Surrogate-model predictions

| Compound | Method | Remark | Interfacial work of separation [J m-2] |
|---|---|---|---|
| Fd-3m LuIr2(100)/Im-3m K(110) interface | ML-r2SCAN+rVV10 | - | 1.45 |
| R-3c Ni3C(01-12) on Im-3m Li(110) | ML-r2SCAN+rVV10 | - | 2.63 |
| Pm-3n Nb3Te(100)/Pm-3m TiIr3(110) interface | ML-r2SCAN+rVV10 | - | 5.4 |
| P4/mmm CuAu(001)/Pnma Cr3C2(100) interface | ML-r2SCAN+rVV10 | - | 4.05 |
| Pb(111) in contact with LiYF4(101) | ML-r2SCAN+rVV10 | this method failed a lab check: a work of adhesion's change between two substrates | 0.29 |
| I4/mcm V5Si3(100)/Pnma SrCaGe(100) interface | ML-r2SCAN+rVV10 | this method failed a lab check: work of separation | 1.94 |
| Fm-3m Li2Te(111)/P-4m2 AlGaAs2(001) [zincblende (100)] interface | ML-r2SCAN+rVV10 | - | 0.56 |
| I41md TaP(101)/Fm-3m CaS(100) interface | ML-r2SCAN+rVV10 | this method failed a lab check: work of separation | 0.61 |